# Properties predicted by machine learning for materials that may not exist

When the H interstitial in Sc2O3 (scandium oxide) in R-3c, no. 167 is calculated with ML-HSE06 (remark: further charges may be stable), the (+/0) donor level below the conduction band is 1.61 eV.